1. calcium zirconium tin nitride Ca₉Zr₅Sn₄N₁₈ (C2/m, No. 12), (110) surface plane: ML-r2SCAN+rVV10 IP 3.83 eV
2. Sr₆SeS₅ (C2/m, No. 12), As dopant on a S site (AsS): ML-r2SCAN+rVV10 with HSE06 band edges (remark: further charges may be stable) (0/1+) donor level above the valence band 0.63 eV
3. niobium manganese carbide Nb₃MnC (P4/nmm, No. 129): ML-r²SCAN estimated bandgap 0.00 eV
4. MnGa2O4 (Fd-3m), (110) surface, from the bulk band edges: ML-r2SCAN+U IP 6.04 eV
5. PaZrMoO6 (P21): ML-r2SCAN+U bulk elastic modulus 189 GPa
6. amorphous GeTeSeS (atomic ratio Ge:Te:Se:S = 13:33:41:13): ML-r2SCAN+rVV10 (remark: a learned potential made the glass) energy of formation ΔEf -0.02 eV atom⁻¹
7. niobium aluminum nitride Nb₃Al₂N (P4₁32, No. 213): ML-r²SCAN plasma energy 1.82 eV
8. trimanganese diphosphide (I4/mmm, No. 139), neutral P monovacancy (VP), P-rich conditions: ML-r²SCAN defect formation energy 2.07 eV